# Neural-network predictions for materials that may not exist (not first-principles results)

When tetragonal Sn (110) on a perovskite LaLuO3 (100) substrate is calculated with ML-r2SCAN+rVV10 (remark: this method failed a lab check), the work of separation per unit area is 0.96 J m⁻².
When hexagonal LaBr3 (10-10) on a hexagonal Si3N4 (10-10) substrate is calculated with ML-r2SCAN+rVV10 (remark: this method failed a lab check), the work of separation per unit area is 0.62 J m⁻².
When D03 LaMg3 (111) on a cubic TiN (100) substrate is calculated with ML-r2SCAN+rVV10 (remark: this method failed a lab check), the work of separation per unit area is 1.60 J m⁻².
When chalcopyrite CuAlTe2 (110) on a bcc W (110) substrate is calculated with ML-r2SCAN+rVV10 (remark: this method failed a lab check), the work of separation per unit area is 2.32 J m⁻².
When P63/mmc V2GaC(0001) on Cmcm ZrSi2(010) is calculated with ML-r2SCAN+rVV10 (remark: this method failed a lab check), the work of separation per unit area is 5.43 J m⁻².
We ran ML-r2SCAN+rVV10 on orthorhombic Sb2Se3 (100) on a trigonal SiO2 (01-11) substrate (remark: this method failed a lab check) and found that its work of separation per unit area is 0.50 J m⁻².
We ran ML-r2SCAN+rVV10 on orthorhombic YGe (001) on an oP10-CrB4 (101) substrate (remark: this method failed a lab check) and found that its work of separation per unit area is 2.38 J m⁻².
We ran ML-r2SCAN+rVV10 on monoclinic GeS2 (001) on a trigonal Se (10-10) substrate (remark: this method failed a lab check) and found that its work of separation per unit area is 0.18 J m⁻².
When cubic V3Si (110) on a hexagonal WSe2 (0001) substrate, fit 2 is calculated with ML-r2SCAN+rVV10 (remark: this method failed a lab check), the work of separation per unit area is 1.53 J m⁻².
We ran ML-r2SCAN+rVV10 on hexagonal MoN (10-10) on a cubic SrZrO3 (100) substrate (remark: this method failed a lab check) and found that its work of separation per unit area is 2.21 J m⁻².
We ran ML-r2SCAN+rVV10 on layered LiNbO2 (0001) on a monoclinic BiVO4 (010) substrate (remark: this method failed a lab check) and found that its work of separation per unit area is 1.02 J m⁻².
We ran ML-r2SCAN+rVV10 on hexagonal TiB2 (0001) on an orthorhombic Sc2Se3 (001) substrate (remark: this method failed a lab check) and found that its work of separation per unit area is 2.19 J m⁻².
When P21 Te2O5(100) on C2/c Al2Ge2O7(100) is calculated with ML-r2SCAN+rVV10 (remark: this method failed a lab check), the work of separation per unit area is 1.47 J m⁻².
We ran ML-r2SCAN+rVV10 on Pca21 ZrO2(100) on Fm-3m CaO(100) (remark: this method failed a lab check) and found that its work of separation per unit area is 1.24 J m⁻².
We ran ML-r2SCAN+rVV10 on body-centered tetragonal In (101) on a cubic KCl (100) substrate (remark: this method failed a lab check) and found that its work of separation per unit area is 0.25 J m⁻².
When hexagonal CaIn2P2 (0001) on a trigonal La2O3 (0001) substrate is calculated with ML-r2SCAN+rVV10 (remark: this method failed a lab check), the work of separation per unit area is 0.91 J m⁻².
When hexagonal WSe2 (0001) on a tetragonal ZnGeP2 (110) substrate is calculated with ML-r2SCAN+rVV10 (remark: this method failed a lab check), the work of separation per unit area is 0.28 J m⁻².
We ran ML-r2SCAN+rVV10 on Im-3m Fe(100) on Imma MgB7(010) (remark: this method failed a lab check) and found that its work of separation per unit area is 2.70 J m⁻².
When P63/mmc MoS2(0001) on I4/mmm Bi2O2Se(101), fit 2 is calculated with ML-r2SCAN+rVV10 (remark: this method failed a lab check), the work of separation per unit area is 0.31 J m⁻².
We ran ML-r2SCAN+rVV10 on cubic BaMoO3 (111) on a rhombohedral Sb2Te3 (0001) substrate (remark: this method failed a lab check) and found that its work of separation per unit area is 1.49 J m⁻².
When monoclinic Ta2Se3 (10-1) on an orthorhombic La3TaO7 (001) substrate is calculated with ML-r2SCAN+rVV10 (remark: this method failed a lab check), the work of separation per unit area is 0.78 J m⁻².
We ran ML-r2SCAN+rVV10 on trigonal BaMg2Sb2 (0001) on a cubic InSb (110) substrate (remark: this method failed a lab check) and found that its work of separation per unit area is 0.59 J m⁻².
When cubic ScPt3 (110) on a cubic ScF3 (100) substrate is calculated with ML-r2SCAN+rVV10 (remark: this method failed a lab check), the work of separation per unit area is 0.97 J m⁻².
We ran ML-r2SCAN+rVV10 on rhombohedral Bi4Se3 (0001) on a hexagonal Sr3GaN3 (0001) substrate (remark: this method failed a lab check) and found that its work of separation per unit area is 0.57 J m⁻².
When cubic BaF2 (110) on a monoclinic YNbO4 (010) substrate is calculated with ML-r2SCAN+rVV10 (remark: this method failed a lab check), the work of separation per unit area is 0.61 J m⁻².
When tetragonal AlInAs2 (100) [zincblende (110)] on a hexagonal CdSe (0001)A substrate is calculated with ML-r2SCAN+rVV10 (remark: this method failed a lab check), the work of separation per unit area is 0.67 J m⁻².
When P63mc MgTe(10-10) on P3121 BaZnO2(0001) is calculated with ML-r2SCAN+rVV10 (remark: this method failed a lab check), the work of separation per unit area is 1.39 J m⁻².
When hexagonal perovskite Ba5Nb4O15 (0001) on a cubic SrZrO3 (100) substrate is calculated with ML-r2SCAN+rVV10 (remark: this method failed a lab check), the work of separation per unit area is 1.31 J m⁻².
When cubic SrTe (100) on a rhombohedral ZnCN2 (01-12) substrate, fit 2 is calculated with ML-r2SCAN+rVV10 (remark: this method failed a lab check), the work of separation per unit area is 0.47 J m⁻².
When P-3m1 PtSe2(0001) on Pnma SrV2O6(001) is calculated with ML-r2SCAN+rVV10 (remark: this method failed a lab check), the work of separation per unit area is 0.30 J m⁻².
When trigonal SrZn2P2 (0001) on an orthorhombic SrZnO2 (001) substrate is calculated with ML-r2SCAN+rVV10 (remark: this method failed a lab check), the work of separation per unit area is 1.10 J m⁻².
When Fm-3m BaS(100) on F-43m TbNiSb(110), fit 3 is calculated with ML-r2SCAN+rVV10 (remark: this method failed a lab check), the work of separation per unit area is 0.86 J m⁻².